Mo2Ga5 (space group P4/mbm), (201) surface by ML-RPBE → H adsorption energy (RPBE) -0.38 eV
Zn2GaO2N (space group Cmc21), Co_{Ga} center by ML-r2SCAN with HSE06 band edges (remark: further charges may be stable) → (0/-1) level relative to the valence band maximum 2.40 eV
GaAs0.75Sb0.25/In0.875Ga0.125As0.4375P0.5625 on InP(001) by ML-HSE06 with spin–orbit coupling (remark: this method failed a lab check) → valence band offset ΔE_v (positive if lower in In0.875Ga0.125As0.4375P0.5625) 0.50 eV
ML WSSe (Se side down)/HfN(100) interface by ML-r2SCAN+rVV10 with HSE06 band edges (remark: this method failed a lab check) → electron injection barrier 0.36 eV
NaFe4O4 (space group I4/m), (310)-oriented surface by ML-PBEsol → E_vac − E_F 3.43 eV
NbOF3 (niobium oxytrifluoride) (space group P21/c), V_{F} center by ML-r2SCAN+rVV10 with HSE06 band edges (remark: further charges may be stable) → (+1/0) level relative to the valence band maximum 4.73 eV
Sr7CdTi8O24 (space group I-4m2) by ML-HSE06 → estimated bandgap 3.47 eV
TeCu3 (space group C2/m), (100)-oriented surface by ML-BEEF-vdW, on RPBE's structures → S adsorption energy (BEEF-vdW) 0.12 eV
β-Al0.25Ga1.75O3/β-Al0.25In0.5Ga1.25O3 interface grown on β-Al0.25Ga1.75O3(001) by an ML model of a dielectric-dependent hybrid with spin–orbit coupling (remark: this method failed a lab check) → conduction band offset ΔE_c (positive if lower in β-Al0.25Ga1.75O3) -0.42 eV
Cr2HfO8 (space group Pc) by ML-HSE06 → estimated bandgap 3.50 eV
amorphous Al40Si40Ti20 oxynitride with 10% N by ML-r2SCAN with HSE06's shift (remark: a learned potential made the glass; this method failed a lab check) → estimated optical band gap (Tauc) 4.13 eV
UPt6Ga (space group P4/mmm), (100)-oriented surface by ML-RPBE → O adsorption energy (RPBE) 0.14 eV
CdAlSbTe (space group R3m), Ca_{Al} center by ML-HSE06 (remark: further charges may be stable) → (0/-1) level relative to the valence band maximum 0.10 eV
CrZrNbO6 (space group P42nm), (100) surface by ML-r2SCAN → surface energy 1.31 J m-2
K2Ga6SnB2Ir8 (space group C2/m) by ML-r2SCAN → bulk modulus 67 GPa
TiSi2(010) [Cmcm] on top of orthorhombic BiVO4(010), lattice match 2 by ML-r2SCAN+rVV10 (remark: this method failed a lab check) → work of separation per unit area 1.96 J m-2
Ni3Ru on amorphous SiO2 by ML-r2SCAN (remark: a learned potential made the glass) → work per unit area to separate the interface without relaxation 0.82 J m-2
Sr2Zr7O16 (space group R-3), Y_{Zr} center, growth conditions most conducive to defect formation by ML-r2SCAN with HSE06 band edges (remark: further charges may be stable) → formation energy with the Fermi level at midgap -0.22 eV
CuGaS2 (copper gallium sulfide) (space group I-42d), N_{S} center by ML-r2SCAN with HSE06 band edges (remark: further charges may be stable) → (0/-1) level relative to the valence band maximum 0.52 eV
70.1ZrO2·29.9Bi2O3 glass by ML-r2SCAN (remark: a learned potential made the glass) → dielectric constant κ (static) 25.6
Ba5C24F8 (space group P-3) by ML-HSE06 → estimated bandgap 0.00 eV
FeHf2N2 (space group I4/mmm), (112)-oriented surface by ML-r2SCAN → surface energy 2.09 J m-2
ThAg2Pt4W6Se8S8 (space group P-1) by ML-HSE06 → estimated bandgap 1.03 eV
YAlO3/YAl0.75Sc0.25O3 on NdGaO3(001) by an ML model of a dielectric-dependent hybrid with spin–orbit coupling (remark: this method failed a lab check) → conduction band offset ΔE_c (positive if lower in YAlO3) -0.01 eV
BiCuS2(001) on top of SnS2(0001) by ML-r2SCAN+rVV10 (remark: this method failed a lab check) → work of separation per unit area 0.29 J m-2
amorphous As32S43Se25 by ML-r2SCAN+D3 (remark: a learned potential made the glass) → formation energy -0.02 eV per atom
LiZnV(PO4)2F2 (space group P1) by ML-HSE06 → estimated bandgap 3.17 eV
Mg0.7Zr0.3O2 in contact with GaN by ML-r2SCAN with hybrid band edges (remark: a learned potential made the glass; this method failed a lab check) → conduction band offset ΔE_c (positive if lower in GaN) 1.84 eV
Sn(100) on InTaO4(−111) (wolframite structure) by ML-r2SCAN+rVV10 with HSE06 band edges → electron injection barrier 1.86 eV
Mg15V2O18 (space group C2/m) by ML-HSE06 → high-frequency dielectric constant 3.18
Ag2GeSiS4 (space group Pmn21), (100)-oriented surface by ML-r2SCAN+rVV10 → E_vac − E_VBM 5.78 eV
Ta12Zn2Cd3Si2O39 (space group P-1) by ML-r2SCAN → hole mass 6.3 mₑ